Surrogate-model predictions

{"compound": "Si", "system": "complex formed by a Cr interstitial defect and substitutional Se", "method": "surrogate HSE06 hybrid DFT", "remark": "shallow levels aren't counted", "(2+/+) double donor level above the valence band [eV]": 0.23}
{"compound": "4H-SiC", "system": "complex formed by a Be interstitial defect and a substitutional Al impurity at the Si site", "method": "surrogate HSE06 hybrid DFT", "remark": "shallow levels aren't counted", "(+/−) transition level above the valence band [eV]": 2.67}
{"compound": "GaN", "system": "complex formed by a Cr interstitial defect and a substitutional Na impurity at the Ga site", "method": "estimated HSE06 hybrid DFT", "remark": "shallow levels aren't counted", "(0/−) acceptor level above the valence band [eV]": 2.86}
{"compound": "monoclinic ZrO₂", "system": "complex formed by a substitutional Mo impurity at the Zr site and a substitutional Cl impurity at the O site", "method": "ML-estimated HSE06 hybrid DFT", "remark": "shallow levels aren't counted", "(+/0) donor level above the valence band [eV]": 4.08}
{"compound": "monoclinic HfO₂", "system": "complex formed by a substitutional W impurity at the Hf site and a substitutional P impurity at the Hf site", "method": "surrogate HSE06 hybrid DFT", "remark": "shallow levels aren't counted", "(+/−) transition level above the valence band [eV]": 4.04}
{"compound": "beta-Si3N4", "space_group": "P63/m", "system": "Ba on Si's site next to Zr on Si's site", "method": "ML-predicted HSE06 hybrid DFT", "remark": "shallow levels aren't counted", "(+/0) donor level above the valence band [eV]": 0.58}
{"compound": "HfZrO₄", "space_group": "Pc", "system": "complex formed by a substitutional Sc impurity at the Hf site and a substitutional La impurity at the Hf site, an ordered alloy", "method": "estimated HSE06 hybrid DFT", "remark": "shallow levels aren't counted", "(+/0) donor level above the valence band [eV]": 0.66}
{"compound": "Ge", "system": "complex formed by an O interstitial defect and substitutional S", "method": "ML-predicted HSE06 hybrid DFT", "remark": "shallow levels aren't counted", "(2+/+) double donor level above the valence band [eV]": 0.28}
{"compound": "wurtzite AlN", "space_group": "P63mc", "system": "Br on N's site next to Mg on Al's site", "method": "ML-estimated HSE06 hybrid DFT", "remark": "shallow levels aren't counted", "(+/−) transition level above the valence band [eV]": 4.87}
{"compound": "h-BN", "space_group": "P63/mmc", "system": "interstitial Cl next to interstitial Cu", "method": "ML-estimated HSE06 hybrid DFT", "remark": "shallow levels aren't counted", "(+/0) donor level above the valence band [eV]": 2.44}
{"compound": "monoclinic Ga₂O₃", "system": "complex formed by a Ga monovacancy and a substitutional As impurity at the O site", "method": "surrogate HSE06 hybrid DFT", "remark": "shallow levels aren't counted", "(2−/3−) triple acceptor level above the valence band [eV]": 3.91}